Predictions of a model fitted to DFT for possibly hypothetical materials (not first-principles results)

Q: What does ML-r2SCAN+rVV10 with HSE06 band edges give for B1 LiF(100) deposited on tetragonal AgInSe2(110)?
A: The band offset VBM(LiF) − VBM(AgInSe2) is -4.45 eV.